Estimated by a model fitted to DFT

ML-r²SCAN+rVV10 predicts that Pm-3m HoHg(110) on F-43m AlSb(110) (remark: this method failed a lab check: work of separation) has a work per unit area to separate the interface into two free surfaces of 1.6 J/m^2.
ML-r²SCAN+rVV10 gives cubic ZrRu(100) deposited on orthorhombic Zr2Se(010) a work per unit area to separate the interface into two free surfaces of 4.1 J/m^2.
ML-r²SCAN+rVV10 predicts that V(110) on In2O3(01−12) (corundum structure) (remark: this method failed a lab check: a work of adhesion's change between two substrates) has a reversible work per unit area to separate the interface into two free surfaces of 4.1 J/m^2.
ML-r²SCAN+rVV10 predicts that P63/mmc Re(10-11) on Fm-3m K2Te(111) (remark: this method failed a lab check: work of separation) has a work per unit area to separate the interface into two free surfaces of 0.9 J/m^2.
ML-r²SCAN+rVV10 predicts that Im-3m Mo(110) on R-3c Zr3O(0001) has a work per unit area to separate the interface into two free surfaces of 4.6 J/m^2.
ML-r²SCAN+rVV10 predicts that P63/mmc RhTe(10-10) on P-43m Cu3TaTe4(110) (remark: this method failed a lab check: work of separation) has a work per unit area to separate the interface into two free surfaces of 0.7 J/m^2.
ML-r²SCAN+rVV10 predicts that P4/mmm PdHg(110) on I4/mcm Zr2Ni(211) has a work per unit area to separate the interface into two free surfaces of 3 J/m^2.
ML-r²SCAN+rVV10 predicts that Fm-3m Pt(111) on I4/mmm TaNi2(112) has a work per unit area to separate the interface into two free surfaces of 5.5 J/m^2.
ML-r²SCAN+rVV10 predicts that cubic strontium selenide (100) deposited on 6H silicon carbide (0001)A has a work per unit area to separate the interface into two free surfaces of 0.9 J/m^2.
ML-r²SCAN+rVV10 predicts that tetragonal calcium peroxide (001) deposited on trigonal gallium phosphate (10-12) has a work per unit area to separate the interface into two free surfaces of 0.6 J/m^2.
ML-r²SCAN+rVV10 gives the lanthanum(001)/tantalum pentoxide (100) interface (remark: this method failed a lab check: a work of adhesion's change between two substrates) a reversible work per unit area to separate the interface into two free surfaces of 1.9 J/m^2.
ML-r²SCAN+rVV10 predicts that orthorhombic antimony selenide (100) deposited on fluorite thorium dioxide (110) has a work per unit area to separate the interface into two free surfaces of 0.4 J/m^2.